Surrogate-model predictions

| formula | system | functional | complex binding energy (n-type limit, EF = Ec, positive means attraction) [eV] |
|---|---|---|---|
| GaSb | nearest-neighbor Y_Ga–Sr_Ga pair | surrogate HSE06 hybrid DFT | -0.07 |